Machine-learning estimates, not calculations

formula; symmetry; system; theory; result
diamond cubic Si; -; complex of an Ag_Si substitution and an extra, interstitial Co atom; estimated HSE06; association energy for Ag_Si(0) + Co_i(+1) → Ag_Si–Co_i(+1) 0.7 eV
monoclinic ZrO2; -; Nb on Zr's site next to interstitial Li; ML-estimated HSE06; neutral-state association energy 1.11 eV
InGaZnO4; P2/m; Ge on Ga's site next to Sn on Zn's site, an ordered alloy; ML-estimated HSE06; binding energy, neutral complex from neutral partners -0.27 eV
alpha-quartz SiO2; P3221; Na on Si's site next to P on O's site; ML-HSE06; binding energy (positive if they attract) (Na_Si(-1) + P_O(+1) → Na_Si–P_O(0)) 6.29 eV
theta-Al2O3; -; Cl_O substitution paired with substitutional N on the O sublattice; surrogate HSE06; binding energy at E_F = mid-gap 0.74 eV
C; Fd-3m; complex of substitutional Cr on the C sublattice and a Mg atom occupying a C site; ML-estimated HSE06; binding energy evaluated at mid-gap 4.9 eV
wurtzite GaN; -; Hf on Ga's site next to Mg on Ga's site; surrogate HSE06; association energy for Hf_Ga(+1) + Mg_Ga(-1) → Hf_Ga–Mg_Ga(0) 0.54 eV
cubic GaSb; -; N on Sb's site next to interstitial Na; surrogate HSE06; complex binding energy with E_F at mid-gap -0.04 eV
2H-MoS2; -; Ni_i defect next to the F_S substitutional defect; ML-HSE06; binding energy (positive if they attract) (F_S(-1) + Ni_i(0) → F_S–Ni_i(-1)) 0.6 eV
HfZrO4; Pc; missing Hf atom beside a Na atom occupying a Hf site, an ordered alloy; ML-estimated HSE06; binding energy (positive if they attract) (Fermi level at mid-gap) -1.3 eV
wurtzite ZnO; P63mc; one Cl atom in an interstitial position paired with Ti occupying one Zn site at nearest-neighbour distance; surrogate HSE06; binding energy (positive if they attract) (between neutral defects) 0.07 eV
monoclinic HfO2; -; nearest-neighbour configuration of interstitial Li and an interstitial Fe atom; ML-estimated HSE06; binding energy with pair and constituents neutral 0.42 eV
beta-Ga2O3; C2/m; B occupying one Ga site immediately neighbouring one Li atom in an interstitial position; ML-predicted HSE06; binding energy with the Fermi level at mid-gap 0.5 eV
cubic In2O3; -; indium substituting for oxygen paired with sodium replacing an indium atom; ML-HSE06; binding energy when E_F lies at the conduction band's bottom 1.71 eV
β-Si3N4; P63/m; Te on N's site next to interstitial K; ML-predicted HSE06; binding energy (positive if they attract) (Te_N(+1) + K_i(+1) → Te_N–K_i(+2)) -0.36 eV
zircon-type HfSiO4; -; nearest-neighbor pair of an Y_Si substitution and Nb replacing a Si atom; ML-HSE06; binding energy with the Fermi level at mid-gap 0.44 eV
wurtzite AlN; -; Sc_Al substitutional defect adjacent to Sn substituting for Al; surrogate HSE06; binding energy for all-neutral constituents 0.22 eV
zinc-blende SiGe; -; complex of N on the Si site and interstitial O, an ordered alloy; ML-HSE06; reaction energy gain for N_Si(+1) + O_i(0) → N_Si–O_i(+1) 0.63 eV
bulk 2H-WS2; -; B at a site normally held by W in the first coordination shell of Hf on the W sublattice; ML-estimated HSE06; binding energy for B_W(-1) + Hf_W(-2) → B_W–Hf_W(-3) -0.39 eV
rock-salt MgO; -; P_O substitutional defect in the first coordination shell of Cl at an interstitial site; ML-HSE06; binding energy (positive if they attract) (P_O(-1) + Cl_i(-1) → P_O–Cl_i(-2)) 0.15 eV
hexagonal La2O3; P-3m1; complex of Ca at a La site and substitutional Mn on the La sublattice; surrogate HSE06; binding energy (positive if they attract) (Ca_La(-1) + Mn_La(-3) → Ca_La–Mn_La(-4)) -0.22 eV
rhombohedral LaAlO3; -; Hf on Al's site next to Re on Al's site; estimated HSE06; binding energy of the complex formed via Hf_Al(+1) + Re_Al(-1) → Hf_Al–Re_Al(0) 0.38 eV
zinc-blende AlAs; -; F_As-Ta_Al pair; ML-estimated HSE06; pair binding energy (F_As(+2) + Ta_Al(+2) → F_As–Ta_Al(+4)) -1.05 eV
cubic BAs; -; Ge on B's site next to Na on B's site; surrogate HSE06; binding energy of the complex formed via Ge_B(+1) + Na_B(0) → Ge_B–Na_B(+1) 0.27 eV
2H-WSe2; P63/mmc; substitutional Zr on the W site immediately neighbouring S at a site normally held by Se; ML-predicted HSE06; binding energy (positive if they attract) (S_Se(0) + Zr_W(-2) → S_Se–Zr_W(-2)) 0.11 eV
4H-SiC; P63mc; C interstitial paired with a K interstitial; surrogate HSE06; equilibrium binding energy at the conduction band's bottom 2.01 eV
In0.5Ga0.5As, with In and Ga in alternate (001) planes (the real alloy is mostly random); -; Hf on the Ga sublattice adjacent to the I-on-As substitution; ML-predicted HSE06; energy lowering upon pairing, Hf_Ga(+1) + I_As(+2) → Hf_Ga–I_As(+3) -0.64 eV
diamond-cubic Ge; Fd-3m; nearest-neighbor pair of a K atom at an interstitial site and S replacing a Ge atom; ML-estimated HSE06; binding energy (attraction positive) for S_Ge(0) + K_i(+1) + e⁻ → S_Ge–K_i(0) 0.7 eV
sinoite (Si2N2O); -; Te on O's site next to interstitial Cr; surrogate HSE06; stabilization energy of the pair in Te_O(0) + Cr_i(-1) → Te_O–Cr_i(-1) 1.2 eV
3C-GaP; -; first-neighbour pair formed by Be occupying one Ga site and one H atom in an interstitial position; surrogate HSE06; binding energy (positive if they attract) (between neutral defects) 2.65 eV
tetragonal SrTiO3; -; F_i-Ni_i pair; surrogate HSE06; binding energy of the pair in charge state +2 0.14 eV
rutile GeO2; -; Te on O's site next to a vacancy of Ge; surrogate HSE06; fixed-charge binding energy (q = +4) 7.33 eV